Estimates for ideal, clean interfaces

* P63/mmc VP(10-10) on I4/mcm CuAl2(110): estimated r2SCAN+rVV10 work of separation 2.21 J/m²
* Pm-3m TbMg(110) on Pca21 CoAsS(010): estimated r2SCAN+rVV10 (remark: this method failed a lab check: work of separation) work of separation 2.73 J/m²
* WC-type MoP (10-11)/c-BN (110): estimated r2SCAN+rVV10 (remark: this method failed a lab check: work of separation) work of separation 1.72 J/m²
* orthorhombic VB (010)/tetragonal Mo5Si3 (100): estimated r2SCAN+rVV10 work of separation 4.8 J/m²